monoclinic Ba8InN2 (space group C2/m) by ML-r²SCAN+rVV10 -> S-wave velocity V_S 1.12 km s⁻¹